Estimates for ideal, clean interfaces

Crystal & Functional & Remark & Result \\
\hline
NaCl-type TbAs(100) with a cubic Mo$_3$Si(110) overlayer & ML-estimated r2SCAN+rVV10 & - & separation work 2.77 J/m^2 \\
cubic C(111) with a CuAu-I-type MnPt(001) overlayer & ML-estimated r2SCAN+rVV10 & this method failed a lab check: work of separation & separation work 4.83 J/m^2 \\
hexagonal Tm(0001) with a tetragonal Mo$_2$B(101) overlayer & ML-estimated r2SCAN+rVV10 & - & separation work 3.79 J/m^2 \\
Rh(001) bonded to ZrN(001) & ML-estimated r2SCAN+rVV10 & this method has passed no lab check, and failed one on pairs that react & ideal work of separation (W$_{sep}$) 3.89 J/m^2 \\
rhombohedral Bi$_2$Se$_3$(0001) with a cubic ScPt(110) overlayer & ML-estimated r2SCAN+rVV10 & this method failed a lab check: work of separation & separation work 1.2 J/m^2 \\
MgCu2-type YNi$_2$(100) with a hexagonal NbSi$_2$(10$\bar{1}$0) overlayer & ML-estimated r2SCAN+rVV10 & - & separation work 3.92 J/m^2 \\
C2/m NbTe2(10-1) on I4/mmm In(001) & ML-estimated r2SCAN+rVV10 & - & separation work 0.68 J/m^2 \\
trigonal SiTe$_2$(0001) with a trigonal Ag$_2$F(01$\bar{1}$1) overlayer & ML-estimated r2SCAN+rVV10 & - & separation work 0.9 J/m^2 \\
Au(111) on NiGe(111) (MnP structure) & ML-estimated r2SCAN+rVV10 & this method has passed no lab check, and failed one on pairs that react & ideal work of separation (W$_{sep}$) 2.18 J/m^2 \\
tetragonal MgF$_2$(100) with a rhombohedral LiNbO$_3$(11$\bar{2}$0) overlayer & ML-estimated r2SCAN+rVV10 & - & separation work 1.84 J/m^2 \\
V(110) bonded to B-terminated MgB$_2$(10$\bar{1}$4) & ML-estimated r2SCAN+rVV10 & this method has passed no lab check, and failed one on pairs that react & ideal work of separation (W$_{sep}$) 3.51 J/m^2 \\
cubic IrP$_3$(100) with a 3C-Ag(100) overlayer & ML-estimated r2SCAN+rVV10 & this method failed a lab check: work of separation & separation work 1.67 J/m^2 \\